Ag2MgGeTe3Se (space group Cm)
functional: ML-r²SCAN+rVV10
K0: 44.9 GPa